Estimated by a model fitted to DFT

At the ML-r2SCAN+rVV10 level, a rhombohedral LiPb(10-11)/tetragonal ditantalum boride (001) junction shows a work of separation of 2.35 J/m².
According to ML-r2SCAN+rVV10, a tetragonal barium trisulfide (100)/rhombohedral indium monoselenide (0001) junction has a work of separation of 0.31 J/m².
At the ML-r2SCAN+rVV10 level, a hexagonal LaCu2(10-11)/triclinic Nb2Se9(010) junction (remark: this method failed a lab check: work of separation) shows a work of separation of 2.03 J/m².
According to ML-r2SCAN+rVV10, an orthorhombic silver copper sulfide (001)/monoclinic bismuth dioxide (111) junction has a work of separation of 1.48 J/m².
According to ML-r2SCAN+rVV10, Ir(001) on ZnWO4(010) (wolframite structure) (remark: this method failed a lab check: a work of adhesion's change between two substrates) has a work of separation of 1.13 J/m².
At the ML-r2SCAN+rVV10 level, Pm-3m NiAl(111) on P21/m TaSe3(001) shows a work of separation of 1.63 J/m².
According to ML-r2SCAN+rVV10, a monoclinic Ba2Bi2O5(100)/hexagonal zinc sulfide (10-10) [4H polytype] junction has a work of separation of 0.58 J/m².
According to ML-r2SCAN+rVV10, a cubic titanium carbide (100)/hexagonal lithium phosphide (0001) junction (remark: this method failed a lab check: work of separation) has a work of separation of 0.73 J/m².
At the ML-r2SCAN+rVV10 level, a hexagonal Hf5Al3N(10-11)/hexagonal Zr5Al3C(10-11) junction shows a work of separation of 3.6 J/m².
According to ML-r2SCAN+rVV10, P63/mmc CuScO2(10-10) on C2/c ZrMo2O8(20-1) has a work of separation of 1.01 J/m².
At the ML-r2SCAN+rVV10 level, a cubic nickel(100)/cubic ZrRh3(100) junction shows a work of separation of 4.47 J/m².
At the ML-r2SCAN+rVV10 level, a cubic silver(111)/trigonal InSiTe3(0001) junction (remark: this method failed a lab check: work of separation) shows a work of separation of 0.8 J/m².
According to ML-r2SCAN+rVV10, a cubic HfIr3(111)/cubic scandium trialuminide (111) junction has a work of separation of 5.05 J/m².
According to ML-r2SCAN+rVV10, a cubic LaMg3(110)/tetragonal trinickel phosphide (100) junction has a work of separation of 3.05 J/m².
According to ML-r2SCAN+rVV10, a hexagonal CoSn(10-10)/tetragonal zinc germanium arsenide (110) junction (remark: this method failed a lab check: work of separation) has a work of separation of 1.71 J/m².
At the ML-r2SCAN+rVV10 level, a cubic Nb3Al2C(110)/cubic lanthanum dihydride (110) junction shows a work of separation of 1.99 J/m².